Read every value below as a machine-learned estimate of what the stated method would give, not as a calculation or measurement. Some random noise has been added.

When the 1NN complex of one O atom in place of a host Mo atom with an added Hf atom on top of the layer in monolayer MoTe2 is treated with ML-estimated HSE06, the pair binding energy (neutral charge states, negative if unbound) is about 4.2 eV.
The ML-estimated HSE06 result for the binding energy (neutral pair relative to its separate neutral parts, positive if bound) of O on the N sublattice immediately neighbouring one Pd atom in place of a host Ga atom in GaN (P63mc) is 1.52 eV.
Applied to the nearest-neighbour configuration of the Cr-on-B substitution and O substituting for As in zinc-blende BAs, ML-estimated HSE06 gives the binding energy (cost of moving the two defects far apart, all species neutral) as 1.8 eV.
Result for the V_Si defect directly beside a single Fe atom replacing Hf in HfSiO4, ML-estimated HSE06 level, binding energy (energy released when two neutral defects form a neutral pair): 1.50 eV.
In this work, the complex binding energy (sum of the two neutral formation energies minus that of the neutral pair) for a defect pair in monolayer WSe2 with substitutional Na on the W site next to an extra Ni atom on the monolayer at the ML-estimated HSE06 level is about 2.4 eV.
According to ML-estimated HSE06, the pair binding strength (energy by which the neutral pair lies below its separate neutral constituents) for a single In atom replacing Hf directly beside Mn substituting for Hf in polar orthorhombic HfO2 equals 0.9 eV.
As for Nb occupying one In site as a nearest neighbour of Mg occupying one In site in In2O3, the pair binding energy (energy of the isolated neutral defects minus that of the neutral pair) with ML-estimated HSE06 comes out at 3.2 eV.
The value we adopt for the ML-estimated HSE06 pair binding energy (energy of the isolated neutral defects minus that of the neutral pair) of a single S atom replacing O and one Cu atom in place of a host Si atom in adjacent positions in the SiO2 (P3221) lattice is 2.30 eV.
The short answer is that the ML-estimated HSE06 neutral binding energy (referenced to the two isolated neutral defects, positive if pairing is favoured) for substitutional Si on the Se site paired with a single B atom replacing Zn at nearest-neighbour distance in ZnSe (F-43m) is 2.6 eV.
Estimated binding energy (energy released when two neutral defects form a neutral pair) for interstitial Pd adjacent to Ba occupying one Sn site in SnO2 (P42/mnm) (ML-estimated HSE06): about 4.53 eV.
Using ML-estimated HSE06, we find that the pair binding energy for a complex of interstitial S and Zn at a site normally held by Ge at nearest-neighbour separation in GeO2 (P3121) (remark: all defects neutral) is 4.5 eV.
Q: What is the ML-estimated HSE06 pair binding energy for a defect pair in hexagonal La2O3 with a single Se atom replacing O next to one F atom in an interstitial position (remark: all defects neutral)? A: 0.5 eV.
Evaluating the binding energy (neutral pair relative to its separate neutral parts, positive if bound) for In0.5Ga0.5As, with In and Ga in alternate (001) planes (the real alloy is mostly random) containing interstitial Cu and the Hf_Ga substitutional defect as nearest neighbours with ML-estimated HSE06 gives 0.72 eV.
For the pairwise binding energy of a single O interstitial paired with a single Sb atom replacing O at nearest-neighbour distance in hexagonal La2O3 (remark: all defects neutral), ML-estimated HSE06 yields about 0.8 eV.
The ML-estimated HSE06 prediction for the complex binding energy (sum of the two neutral formation energies minus that of the neutral pair) of Ru substituting for Al next to Be occupying one Al site in α-Al2O3 is about 0.6 eV.
For the nearest-neighbour pair of the Na_La substitutional defect and a vacancy on the O sublattice in La2O3, the ML-estimated HSE06 binding energy (neutral pair relative to its separate neutral parts, positive if bound) is about 5.9 eV.
